Surrogate-model predictions

Q: What does ML-r²SCAN+rVV10 give for a TaRu(110) [P4/mmm]/MgGeP₂(110) [I-42d] stack (remark: this method failed a lab check: work of separation)?
A: The work of separation is 3.05 J/m².

Q: What does ML-r²SCAN+rVV10 give for a CoPt(101) [P4/mmm]/V₂AlC(0001) [P6₃/mmc] stack?
A: The work of separation is 5.21 J/m².

Task: estimate the ML-r²SCAN+rVV10 result for P63/mmc Ta3AlC2(0001) on Fm-3m Cu(100).
Answer: work of separation 4.37 J/m²

Task: estimate the ML-r²SCAN+rVV10 result for I41md NbP(001) on Fm-3m ThGe(100).
Answer: work of separation 2.92 J/m²